LiCuRhF6 (space group P4_2nm, No. 102) by ML-r²SCAN => predicted smallest direct band-gap energy Eg,dir 0.69 eV
LiGdSnO4 (space group P-42_1m, No. 113) by ML-HSE => predicted smallest direct band-gap energy Eg,dir 4.79 eV